Estimated by a model fitted to DFT

I4/mmm TiH2(101) on C2/m AlNbO4(001) | ML-predicted r2SCAN+rVV10 (remark: this method failed a lab check: work of separation) | ideal work of separation: 1.1 J/m^2
PtCoO₂(11-20) deposited on RbHoSe₂(10-14) | ML-predicted r2SCAN+rVV10 (remark: this method failed a lab check: work of separation) | ideal work of separation: 1.19 J/m^2
I41/amd WB(001) on P3121 BeF2(10-11) | ML-predicted r2SCAN+rVV10 (remark: this method failed a lab check: work of separation) | ideal work of separation: 0.8 J/m^2
Li(110) on Ta2Si(101) (CuAl2 structure) | ML-predicted r2SCAN+rVV10 (remark: this method has passed no lab check, and failed one on pairs that react) | ideal work of separation: 2 J/m^2
LiZn(100) deposited on TaNi₂(001) | ML-predicted r2SCAN+rVV10 | ideal work of separation: 3.57 J/m^2
PdAs₂(111) deposited on Cs₂HgO₂(101) | ML-predicted r2SCAN+rVV10 (remark: this method failed a lab check: work of separation) | ideal work of separation: 0.39 J/m^2
MnPt(001) deposited on Cu₃Au(100) | ML-predicted r2SCAN+rVV10 | ideal work of separation: 3.12 J/m^2
LaGa₂(10-12) deposited on ThRh₃(100) | ML-predicted r2SCAN+rVV10 | ideal work of separation: 3.78 J/m^2
Ti₂C(110) deposited on ZrRu(110) | ML-predicted r2SCAN+rVV10 | ideal work of separation: 3.54 J/m^2
HfGe₂(010) deposited on Si₃Ge(110) [diamond structure (100)] | ML-predicted r2SCAN+rVV10 (remark: this method failed a lab check: work of separation) | ideal work of separation: 2.5 J/m^2
LaScO₃(100) deposited on InGaO₃(0001) | ML-predicted r2SCAN+rVV10 | ideal work of separation: 1.79 J/m^2
R-3m MoB2(01-12) on Fm-3m Rb2PtCl6(111) | ML-predicted r2SCAN+rVV10 (remark: this method failed a lab check: work of separation) | ideal work of separation: 1.22 J/m^2
Al(111) deposited on Cr₃Si(111) | ML-predicted r2SCAN+rVV10 | ideal work of separation: 3.89 J/m^2
FeCo(110) deposited on HfSi₂(001) | ML-predicted r2SCAN+rVV10 | ideal work of separation: 3.96 J/m^2
SnS₂(0001) deposited on Bi₂Se₃(0001) | ML-predicted r2SCAN+rVV10 | ideal work of separation: 0.21 J/m^2
InGa₃N₄(010) [wurtzite (11-20)] deposited on InVO₄(011) | ML-predicted r2SCAN+rVV10 | ideal work of separation: 1.25 J/m^2
Ti₃AlC(100) deposited on Sr₂Nb₅O₉(001) | ML-predicted r2SCAN+rVV10 | ideal work of separation: 3.53 J/m^2
YbSi₂(10-11) deposited on RuB₂(110) | ML-predicted r2SCAN+rVV10 | ideal work of separation: 2.5 J/m^2
Pm-3m RuAl(110) on P-6m2 WN(10-10) | ML-predicted r2SCAN+rVV10 | ideal work of separation: 2.87 J/m^2
hexagonal La(0001) deposited on Na₃P(10-10) | ML-predicted r2SCAN+rVV10 (remark: this method failed a lab check: work of separation) | ideal work of separation: 0.85 J/m^2
BaTi₂O₅(10-1) deposited on RbYS₂(10-14) | ML-predicted r2SCAN+rVV10 | ideal work of separation: 1.16 J/m^2
Ca(111)/W-terminated tungsten carbide-type WC(0001) | ML-predicted r2SCAN+rVV10 (remark: this method has passed no lab check, and failed one on pairs that react) | ideal work of separation: 2.27 J/m^2
NbRu(101) deposited on Ta(110) | ML-predicted r2SCAN+rVV10 | ideal work of separation: 5.01 J/m^2
YB₂(10-11) deposited on RuIn₃(001) | ML-predicted r2SCAN+rVV10 (remark: this method failed a lab check: work of separation) | ideal work of separation: 2.08 J/m^2
HfGeTe₄(010) deposited on Bi₂GeO₅(100) | ML-predicted r2SCAN+rVV10 | ideal work of separation: 0.21 J/m^2
MoP₂(010) deposited on CdCN₂(11-20) | ML-predicted r2SCAN+rVV10 (remark: this method failed a lab check: work of separation) | ideal work of separation: 0.64 J/m^2
BaSnO₃(100) deposited on SrHfO₃(101) | ML-predicted r2SCAN+rVV10 | ideal work of separation: 3.1 J/m^2
Na(110)/rutile-type MgF₂(100) | ML-predicted r2SCAN+rVV10 (remark: this method failed a lab check: a work of adhesion's change between two substrates) | ideal work of separation: 0.37 J/m^2
NbAs₂(10-1) deposited on Pm(0001) | ML-predicted r2SCAN+rVV10 | ideal work of separation: 2.68 J/m^2
La(001) on Y2Si2O7(110) (thortveitite structure) | ML-predicted r2SCAN+rVV10 (remark: this method failed a lab check: a work of adhesion's change between two substrates) | ideal work of separation: 1.17 J/m^2
ZnGa₂O₄(110) deposited on Ag₂SeO₄(011) | ML-predicted r2SCAN+rVV10 | ideal work of separation: 1.29 J/m^2
CoGe₂(110) deposited on Ar(111) | ML-predicted r2SCAN+rVV10 (remark: this method failed a lab check: work of separation) | ideal work of separation: 0.17 J/m^2